At the ML-DFT (r2SCAN) level, Cd$_2$Mg$_5$Si$_8$O$_{22}$F$_2$ (space group No. 160) shows a static k value of 7.1. At the ML-r²SCAN and r²SCAN+rVV10 level, Rb$_2$(N$_3$)Br (space group No. 127) shows a static k value of 5.58. At the ML-r²SCAN and r²SCAN+rVV10 level, Be5Zn4Hg3Te12 (space group Fmm2) shows a static k value of 11.8. At the ML-DFT (r2SCAN) level, yttrium aluminum nitride (YAl$_7$N$_8$) (space group No. 6) shows a static k value of 9.7. At the ML-r²SCAN and r²SCAN+rVV10 level, sodium zinc chloride (NaZnCl$_3$) (space group No. 15) shows a static k value of 5.67. According to ML-r²SCANh, K3Ga3Te2O12 (space group Ia-3d) has a static k value of 8.2. According to ML-DFT (r2SCAN), yttrium zinc indium selenide (YZn$_2$InSe$_4$) (space group No. 6) has a static k value of 23.5. At the ML-DFT (r2SCAN) level, gadolinium zirconium tin oxide (Gd$_4$Zr$_2$SnO$_{12}$) (space group No. 10) shows a static k value of 22.5. At the ML-DFT (r2SCAN) level, neodymium sulfide (Nd$_{10}$S$_{19}$) (space group No. 86) shows a static k value of 18.3. At the ML-r²SCAN and r²SCAN+rVV10 level, CsYMgGaSbS7 (space group P21/c) shows a static k value of 10.1. At the ML-r²SCANh level, La$_2$O$_2$(PuO$_3$) (space group No. 39) shows a static k value of 18.6. According to ML-hybrid DFT (HSE06), potassium silver indium fluoride (K$_2$AgInF$_6$) (space group No. 87) has a static k value of 8.4. According to ML-r²SCAN+U and HSE06, Sm$_8$MgTi$_4$Ni$_3$O$_{24}$ (space group No. 2) has a static k value of 24.3. According to ML-r²SCAN and r²SCAN+rVV10, C$_{13}$H$_{18}$O$_6$ (space group No. 5) has a static k value of 3.62. According to ML-DFT (r2SCAN), lithium magnesium rhodium oxide (LiMgRhO$_4$) (space group No. 74) has a static k value of 12.6. At the ML-DFT (r2SCAN) level, Li4CaP2 (space group R-3m) shows a static k value of 14.9. According to ML-DFT (r2SCAN), Mg3NbN3 (space group Cmcm) has a static k value of 24.7. According to ML-HSEsol, magnesium cadmium selenide (Mg$_3$CdSe$_8$) (space group No. 148) has a static k value of 11.7. According to ML-DFT (r2SCAN), Sc$_6$Si$_{10}$O$_{29}$ (space group No. 2) has a static k value of 9.2. According to ML-hybrid DFT (HSE06), Sr$_3$P$_4$Pb$_3$O$_{16}$ (space group No. 4) has a static k value of 16.2. According to ML-r²SCAN and r²SCAN+rVV10, Rb$_{15}$Bi$_2$Sb$_3$S$_{15}$ (space group No. 6) has a static k value of 8.4. At the ML-DFT (r2SCAN) level, barium magnesium sulfide (BaMg$_2$S$_3$) (space group No. 71) shows a static k value of 14.6. According to ML-r²SCAN and r²SCAN+rVV10, P$_2$S$_3$ (space group No. 2) has a static k value of 6.31. According to ML-r²SCAN+rVV10, MgCd3S4 (space group P-43m) has a static k value of 8.1. At the ML-r²SCAN and r²SCAN+rVV10 level, MgCd2Te3 (space group I-4m2) shows a static k value of 9.2. At the ML-r²SCAN and r²SCAN+rVV10 level, cesium sulfide (Cs$_2$S$_3$) (space group No. 36) shows a static k value of 6.27. At the ML-DFT (r2SCAN) level, SrCaY6TiO13 (space group Cmcm) shows a static k value of 20.7. At the ML-r²SCAN and r²SCAN+rVV10 level, GeI (space group No. 63) shows a static k value of 46.6. According to ML-DFT (r2SCAN), magnesium platinum molybdenum oxide (MgPtMoO$_6$) (space group No. 13) has a static k value of 18.0. According to ML-DFT (r2SCAN), potassium lutetium magnesium sulfide (KLuMg$_6$S$_8$) (space group No. 19) has a static k value of 9.0. According to ML-r²SCAN and r²SCAN+rVV10, vanadium oxide (V$_2$O$_5$) (space group No. 12) has a static k value of 18.1. At the ML-PBEsol+U level, dysprosium cobalt oxide (DyCoO$_2$) (space group No. 12) shows a static k value of 12.7.